Estimates, from a fitted model

# ML-estimated enthalpy of formation [eV atom⁻¹]; ML-estimated atomic volume [Å^3]; ML-estimated incompressibility [GPa]; ML-estimated highest phonon frequency [cm-1]; ML-estimated Debye temperature [K]
ZrGe3 | -0.53, 17.95, 110, 250, 407
Ag3P | 0.03, 17.45, 80, 260, 203
SiBi | 0.04, 27.8, 38, 420, 169
HMnNO | -0.9, 10.17, 56, 2900, 409
Ni2Sn | -0.23, 13.53, 160, 250, 309
HIO4 (Cmcm, no. 63) | -0.31, 12.73, 22, 1900, 247
NaZn2 (P6/mmm, no. 191) | -0.06, 19.30, 36, 200, 259
Rb2MgF4 | -3.4, 16.46, 45, 440, 338